ML estimates for possibly hypothetical materials (not simulated directly):

Formula, Space group, Theory, Lowest free-carrier plasma energy [eV]
Zr4IrPt, "P4/mmm, No. 123", ML-DFT-r2SCAN, 3.54
Y2Mg3Ti2Al5Ni3, "Pm, No. 6", ML-DFT-r2SCAN, 1.57
Cu3Zn7, "C2/m, No. 12", ML-DFT-r2SCAN, 8.70
Pd2Cu11Zn7, "I4/mmm, No. 139", ML-DFT-r2SCAN, 6.41